Estimates, from a fitted model

# ML-estimated band gap E_g [eV]
Cd0.85Be0.15Te: 1.82
CsIn₉(Co₂Se₉)₂: 1.43
AlGaSb2 (F-43m): 1.18
Bi₃YTeO₉ (P6₃): 2.71
H₈I₄PtC₄: 1.88
Rb₂Sn₄Ga₂RuS₁₄: 2.20
Nb₀.₉₆Zr₀.₀₄O₀.₈₉N (P2₁/c): 2.13
LiBi₄Te₇: 0.17
CeSbSe₀.₀₄S₁.₉₆O (P4/nmm): 0.90
Al0.37Ga0.63P (F-43m): 2.37
Ca0.98Ba0.02Zn2N2: 1.87
RbP₀.₈₅As₀.₁₅CaO₄: 6.66
Cr0.75Sc0.25SbSe3: 0.63
Y₂K₃PrO₆: 5.33
Te₀.₉O₀.₁: 0.56
RbZrAgTe₃ (P2₁/m): 0.54
GdFe₀.₀₁Ga₀.₉₉O₃: 5.18
Rb₃Te₂Br₇: 2.05
Na3Sm2In3S9: 2.68
Pb0.9Sn0.1Cd6Se10: 1.32
MoCl₂.₈₅F₀.₁₅: 2.57
Tl₀.₉Rb₀.₁Cl: 3.41
PPdS₀.₇₅Se₀.₂₅: 1.26
TlBiSe3: 0.66
AgGa₀.₄In₀.₆Te₂ (I-42d): 1.10
CrIn₃S₆: 1.33
La0.6Eu0.4CdGeSe4: 2.06
Mn₀.₃Zn₀.₇Te: 2.14
RbCrGa₂Sn₃Se₁₁: 1.49
Ga₂Ag₂SnS₆: 2.32
SbTeBr: 1.35
Cd₅Sb₆Au₃O₁₃F₁₁: 2.87